Estimated by a model fitted to DFT

1. ferroelectric orthorhombic HfO2, substitutional P on the Hf site next to a vacancy on the Hf sublattice: surrogate HSE06 (remark: shallow levels aren't counted) transition level above valence band (+1/0) 1.49 eV